Rough figures, taken from calculations and perturbed at random.

Estimated ε(−1/0) − E_v for a vacancy–phosphorus defect pair (V(Se)–P(Se)) in 2H-WSe2 (approximate DFT (r2SCAN)): -0.11 eV.
The approximate DFT (r2SCAN) prediction for the energy barrier for three-dimensional migration of Ti(i) diffusion in zinc-blende ZnS (F-43m, +1 charge state, unpaired electrons: 3) (remark: If the spin changes on the way, to 1 unpaired electrons, the barrier in r2SCAN could be as low as 1.22 eV; If the spin changes on the way, to 1 unpaired electrons, the barrier in HSE06 could be as low as 1.34 eV) is about 2.1 eV.
According to approximate DFT (r2SCAN), the ε(0/+1) − E_v for a hydrogen–magnesium defect pair (H(i)–Mg(Si)) in α-quartz SiO2 (remark: the host may rearrange around Mg_Si–H_i(+1)) equals 0.3 eV.
For a tantalum–chlorine defect pair (Ta(Zr)–Cl(O)) in baddeleyite (ZrO2), the binding energy of the complex (neutral pair from neutral constituents, energy released on pairing) at the approximate hybrid DFT (HSE06) level of theory is about 0.4 eV.
The predicted ΔSBH for electrons for the C-doped a-Ti0.50(Si,Ge)0.50/Si0.5Ge0.5 contact (sample 9, dopant on Ge site 3 in plane 5, with 3 Ge and 1 Si neighbors), using approximate r2SCAN (Ansatz, on VASP's structure), is 0.01 eV.
Result for In0.4375Ga0.5625As0.1875Sb0.8125/Al0.6875Ga0.3125As0.25Sb0.75 on InAs(110), approximate HSE06+SOC level, valence band offset E_v(In0.4375Ga0.5625As0.1875Sb0.8125) − E_v(Al0.6875Ga0.3125As0.25Sb0.75): 0.6 eV.
Estimated metastable ε(−2/−1) − E_v for a copper–aluminum defect pair (Cu(i)–Al(Si)) in quartz (SiO2) (P3_221) (remark: the host may rearrange around Al_Si–Cu_i(-2)) (approximate DFT (r2SCAN)): about 4.83 eV.
At the approximate HSE06+SOC level, the conduction band offset E_c(Hg0.25Zn0.5Mg0.25S) − E_c(Hg0.625Zn0.375S) for a Hg0.625Zn0.375S/Hg0.25Zn0.5Mg0.25S heterostructure (substrate: ZnSe(001)) is 0.7 eV.
For a vacancy–zirconium defect pair (V(In)–Zr(In)) in bixbyite In2O3 (Ia-3) (remark: the host may rearrange around Zr_In–v_In(+1)), the binding energy of the complex (Zr(In)^+1 + V(In)^0 -> (Zr(In)-V(In))^+1, energy released on pairing) at the approximate DFT (r2SCAN) level of theory is about 0.53 eV.
The ε(−4/−2) − E_v that approximate hybrid DFT (HSE06) assigns to P on Si's site next to interstitial H in HfSiO4 (I41/amd) (remark: some electrons of P_Si–H_i(-4) may be the host's own) is 6.75 eV.
Evaluating the E_seg per defect for the O-doped Cu Σ27(115) grain boundary (interstitial site 1) with approximate DFT (r2SCAN) gives -1.1 eV.
If you need the hole barrier height for HfB2 on AlSb(001) (remark: this method failed a lab check: a barrier's change between two contacts on one III–V crystal; this method failed a lab check: a barrier's change between two nitrides or other such compounds on Si or Ge), approximate r2SCAN with HSE06 band edges gives 0.95 eV.
Based on approximate DFT (r2SCAN), the energy to transfer the dopant from the Si0.75Ge0.25 interior to the interface for Al replacing Ge or Si at the interface between Si0.75Ge0.25 and the Si(110) substrate (0.6×10¹⁴ per cm²) (remark: the alloy is an ordered stand-in) is estimated at 0.0 eV.
System: the tetragonal PbTiO3 (210)/rock-salt MgO (100) heterointerface; functional: approximate r2SCAN+rVV10 with HSE06 band edges; valence band offset E_v(PbTiO3) − E_v(MgO): about 1.2 eV.
Turning to N_As or N_P at the In0.5Al0.5As/InP(001) interface (0.72×10¹⁴ per cm²), the approximate DFT (r2SCAN) energy to transfer the dopant from the In0.5Al0.5As interior to the interface amounts to about 0.2 eV.
With the approximate r2SCAN (VASP, relaxed) functional, the E_seg (bulk → site) for P_Si in the film at the a-Ti0.33Si0.67/Si interface (sample 1, site 12, neighbors: 4 Ti, 4 Si) works out to about -0.96 eV.
